Properties predicted by machine learning for possibly hypothetical materials (not simulated directly):

Fm$\bar{3}$m NaBr(110)/Pnma ScAlO$_{3}$(100) interface by ML-r2SCAN+rVV10 with HSE06 band edges => valence band step from ScAlO$_{3}$ to NaBr 0.5 eV